{"compound": "CuHgF8", "space_group": "R3, #146", "method": "ML-r²SCAN", "clamped-ion permittivity ε_∞ computed with the r2SCAN functional": 4.69}
{"compound": "NaMnO4", "space_group": "Pnma, #62", "method": "ML-HSE", "electronic contribution to the dielectric constant": 3.05}